# Estimates from a network trained on simulations (not simulated directly)

formula; space group; case; functional; remark; result
Cd(CuF)F2·Cu2O; Cmc21; -; ML-HSE06+D3; -; predicted band gap 1.57 eV
calcium metagermanate; P-1; point defect Al_Ge; ML-r2SCAN with HSE06 band edges; further charges may be stable; acceptor level (-/0) above Ev 1.43 eV
hafnium nitride; R-3m; (10-11) surface; ML-DFT-PBEsol; -; work function 3.60 eV
largely disordered Al3Pt on amorphous ZrO2; -; -; ML-DFT-r2SCAN; "a learned potential made the glass; this method failed a lab check"; effective work function (EWF) 3.60 eV